At the ML-DFT-r2SCAN level, Ca2Ni3ZnAs4 (space group P-4m2) shows a resistivity times mean free path along worst axis of 36.6 ×10⁻¹⁶ Ω m².
At the ML-r2SCAN+U level, BaEu2CoO5 (space group Immm) shows a resistivity times mean free path along worst axis of 288 ×10⁻¹⁶ Ω m².
At the ML-DFT-r2SCAN level, Ca3In4Al7 (space group P21/m) shows a resistivity times mean free path along worst axis of 40.3 ×10⁻¹⁶ Ω m².
According to ML-DFT-r2SCAN, CoRh3Ga2 (space group P63/mmc) has a resistivity times mean free path along worst axis of 20.8 ×10⁻¹⁶ Ω m².
At the ML-DFT-r2SCAN level, La4SnPt2 (space group C2/m) shows a resistivity times mean free path along worst axis of 42.9 ×10⁻¹⁶ Ω m².
According to ML-DFT-r2SCAN, Sr2Y9Sb4As3 (space group P21/c) has a resistivity times mean free path along worst axis of 81 ×10⁻¹⁶ Ω m².
According to ML-DFT-r2SCAN, SnMnTiS4 (space group Imma) has a resistivity times mean free path along worst axis of 120 ×10⁻¹⁶ Ω m².
At the ML-r2SCAN+rVV10 level, La4Y4MnSnO10 (space group C2/m) shows a resistivity times mean free path along worst axis of 235 ×10⁻¹⁶ Ω m².
According to ML-r2SCAN+rVV10, Ta3VSe8 (space group R-3m) has a resistivity times mean free path along worst axis of 247 ×10⁻¹⁶ Ω m².
At the ML-DFT-r2SCAN level, BaAg10Al2 (space group Fmmm) shows a resistivity times mean free path along worst axis of 21.0 ×10⁻¹⁶ Ω m².
At the ML-r2SCAN+rVV10 level, Sr2Au2Ga (space group Immm) shows a resistivity times mean free path along worst axis of 35.9 ×10⁻¹⁶ Ω m².
At the ML-r2SCAN+rVV10 level, Li4GeSb3S8 (space group R-3m) shows a resistivity times mean free path along worst axis of 55 ×10⁻¹⁶ Ω m².